Neural-network predictions

According to ML-r2SCAN+rVV10, BeCdSn2P4 [I-42m] has a mean lattice thermal conductivity with one isotope of each element at 300 K by the Boltzmann equation in r2SCAN of 23.8 W/(m K).
At the ML-DFT-r2SCAN level, In7Se4Te8Tl [P1] (evaluated at temperature T = 300 K) shows an isotopically pure lattice thermal conductivity of 0.96 W/(m K).
At the ML-r2SCAN+rVV10 level, GeRbS2 [Pnma] shows a mean lattice thermal conductivity with one isotope of each element at 300 K by the Boltzmann equation in r2SCAN of 0.97 W/(m K).
According to ML-DFT-r2SCAN, Te4Pd5Se6O20 [P-1] (at 300 K) has an isotopically pure lattice thermal conductivity of 1.66 W/(m K).